ML-r²SCAN+U predicts that Ca2VWO6 (P4/mmm, #123) has an estimated energy band gap of 0.03 eV.

ML-DFT (r2SCAN) gives Ba3Sr2In10Te20 (Cccm) an E_form of -0.94 eV per atom.

ML-DFT (r2SCAN) gives As8S3 (R32, #155) a compression modulus of 12.2 GPa.

ML-DFT (r2SCAN) gives NdCuW2O8 (P-1, #2) an isotopically pure average lattice thermal conductivity at 300 K (r2SCAN, BTE) of 1.94 W/mK.

ML-HSE06 with spin–orbit coupling gives GaAs0.25Sb0.75/Al0.125Ga0.875As0.0625Sb0.9375 on Ge(110) (remark: this method failed a lab check) an electron barrier from GaAs0.25Sb0.75 into Al0.125Ga0.875As0.0625Sb0.9375 of 0.01 eV.

ML-DFT (r2SCAN) gives Sr5Si2Bi2O14 (P312, #149) an E_form of -2.58 eV per atom.

ML-hybrid DFT (HSE06) gives LiRhGeO4 (Imma) a high-frequency relative permittivity of 4.21.

ML-r²SCAN with HSE06 band edges predicts that Ta5Sb4 on AlGaSb2(110) (remark: this method failed a lab check) has an n-SBH of 0.54 eV.

ML-DFT (r2SCAN) gives PtGe on In2AsP(110) an interfacial energy of 0.58 J/m2.

ML-r²SCAN+rVV10 gives amorphous Al35Ag25Zr21Ga19 oxynitride with 40% N (remark: a learned potential made the glass) a density of 5.14 g cm⁻³.

ML-r²SCAN+D3 predicts that a-As20Sb9Te71 (remark: a learned potential made the glass) has an estimated Eg excluding tail states of 0.90 eV.

ML-DFT (r2SCAN) gives a-Si0.46Al0.38Y0.16O1.73 (remark: a learned potential made the glass) a low-frequency dielectric constant of 7.33.

ML-r²SCAN with HSE06 band edges predicts that a hydrogen interstitial defect (H_i) in YMo2SbO9 (C2/c, #15) (remark: further charges may be stable) has a (0/-) charge transition level above the VBM of 3.69 eV.

ML-r²SCAN+rVV10 predicts that 1L-WSi2N4 supported on ZrN(100) has a Wad (unrelaxed) of 0.61 J/m2.

ML-r²SCAN, averaged at 300 K, over all directions gives KSbTeSe (Pbcm, #57) a mean hole effective mass mh* of 0.81 m_e.

ML-r²SCAN+rVV10 predicts that Mg2CuB2 (P1, #1) has an estimated energy band gap of 0.00 eV.

an ML model of a dielectric-dependent hybrid with spin–orbit coupling gives β-Al1.5Ga0.5O3/β-Al0.75Ga1.25O3 on β-Ga2O3(−201) (remark: this method failed a lab check) an electron barrier from β-Al1.5Ga0.5O3 into β-Al0.75Ga1.25O3 of -0.63 eV.

ML-PBEsol with spin–orbit coupling predicts that KAu3Ti (P6/mmm, #191) has a ρ(300 K) of 55 μΩ-cm.

ML-DFT (r2SCAN) predicts that one cobalt and one tantalum atom with their lattice sites swapped in Pa3Ta3FeCoTe6S6 (I-4m2, #119) (charge: 0) has an E_f (close antisite pair) of 2.19 eV.

ML-DFT (r2SCAN) predicts that BaAg2SnF8 (P2/m, #10) has a valence-band hole effective mass of 10.1 m_e.

ML-DFT (r2SCAN) gives largely disordered Zr3Cu/ZrO2 (remark: a learned potential made the glass; this method failed a lab check) an EWF of 3.65 eV.

ML-r²SCAN+rVV10 predicts that Ti-terminated Ti2AlC(0001) with a CuPd(110) overlayer (remark: this method failed a lab check) has a work of separation W_sep of 4.95 J/m2.

ML-r²SCAN+rVV10 with HSE06 band edges gives interstitial Cd in HgCd2Se3 (Cmc21) (in the growth that favours it most) (remark: further charges may be stable) a midgap formation energy of 0.75 eV.

ML-DFT (r2SCAN) predicts that the (100) surface of CeTiAs2 (Pmmn) has an E_vac − EF of 3.71 eV.

ML-r²SCAN+rVV10 predicts that monolayer WS2 on Sb(01-12) has a Wad (unrelaxed) of 0.35 J/m2.

ML-DFT (r2SCAN) predicts that Rh3Co/SiO2 (remark: a learned potential made the glass) has a W_sep (unrelaxed) of 0.70 J/m2.

ML-DFT (r2SCAN) predicts that the SiGe(001)–TiNi2Ga interface has an interfacial energy of 0.56 J/m2.

ML-HSE06 with spin–orbit coupling gives a GaAsSb (Sb fraction 0.375)/ZnSe heterostructure (substrate: ZnSe(001)) (remark: this method failed a lab check) an electron barrier from GaAs0.625Sb0.375 into ZnSe of 0.01 eV.

ML-PBEsol+U gives VMoPO7 (P2_1, #4) (remark: without LO-TO splitting) a top zone-centre optical mode of 1112 cm⁻¹.

ML-DFT (r2SCAN) gives PdZr2C (P63/mmc) a shear modulus of 50 GPa.

ML-r²SCAN+rVV10 gives Ba2CaIn2Sb4 (C2/m, #12) a plasma energy ħω_p of 1.31 eV.

ML-DFT (r2SCAN) gives crystalline W3TaC4/HfO2, interfacial oxygen 4.5 nm⁻² (remark: a learned potential made the glass) a W_sep (unrelaxed) of 3.11 J/m2.